Formula & Symmetry & Case & Method & Remark & Result \\
\hline
CdMgO$_{2}$ & Cm, #8 & - & ML-r²SCAN and r²SCAN+rVV10 & - & electronic permittivity 3.94 \\
Sc$_{11}$Al$_{20}$WO$_{48}$ & F222, #22 & - & ML-DFT-r2SCAN & - & bulk modulus 209 GPa \\
In(101)/Cu$_{2}$SnS$_{3}$(010) & - & - & ML-r²SCAN+rVV10 with HSE06 band edges & this method failed a lab check & electron barrier -0.02 eV \\
HfZr$_{2}$C$_{3}$ (01$\bar{1}$2) surface & P$\bar{3}$m1, #164 & - & ML-RPBE & - & adsorption energy of O by RPBE 0.00 eV \\
YPdSb & F$\bar{4}$3m, #216 & Sb-site Nb, optimal growth conditions for forming the defect & ML-r²SCAN with HSE06 band edges & further charges may be stable & formation energy with Fermi level in mid gap 2.61 eV \\
HoHg(100) with a Ca$_{2}$V$_{2}$O$_{7}$(001) overlayer & - & - & ML-r²SCAN+rVV10 & this method failed a lab check & work of separation 3.14 J/m² \\
Ag$_{3}$Cd gate on a-HfO$_{2}$ & - & - & ML-DFT-r2SCAN & a learned potential made the glass & unrelaxed work of separation 0.64 J/m² \\
Cs$_{3}$VTe$_{4}$ & Pnma, #62 & - & ML-r²SCAN+rVV10, quasi-harmonic to first order & - & mean linear thermal expansion at 300 K by r2SCAN 29.7 10⁻⁶/K \\
Pt$_{3}$Si(10$\bar{1}$)/Sr$_{2}$Ta$_{2}$O$_{7}$(010) & - & - & ML-r²SCAN+rVV10 with HSE06 band edges & this method failed a lab check & electron barrier 0.50 eV \\
Mg3ReH7 & P63/mmc & (11-20) surface, from the bulk band edges & ML-DFT-r2SCAN & - & ionization energy 5.00 eV \\
CaScBi & I4/mmm, #139 & - & ML-r²SCAN+rVV10 & - & predicted band gap 0.00 eV \\
Rh3Zr on amorphous HfO2 & - & - & ML-DFT-r2SCAN & a learned potential made the glass; this method failed a lab check & effective work function 4.28 eV \\